crystal  symmetry  method  static εr
Na2ZrP2  Ibam  ML-r²SCAN+rVV10  14.0
Cs2LiPO4  Cmc21  ML-r2SCAN  7.5
AgS3  C2  ML-r²SCAN and r²SCAN+rVV10  9.8
InYP2S8  P222  ML-r²SCAN and r²SCAN+rVV10  7.4
Sr3Sn2O7  I4/mmm  ML-r2SCAN  25.1
ZnSnTeSe  R3m  ML-r²SCAN+rVV10 and HSE06  20.8
SrCa2(OH)F5  R-3m  ML-r2SCAN  7.9
Bi2CdSnO6  Aem2  ML-r2SCAN  40.0
Al2Cd5Ga3Ag5Te15  P42  ML-r2SCAN  11.2
Bi4Sb4O11Se  Pc  ML-r²SCAN+D4  28.6
InSi4S  R-3m  ML-r²SCAN and r²SCAN+rVV10  12.0
Ba2Sb2O7  Ima2  ML-r2SCAN  14.7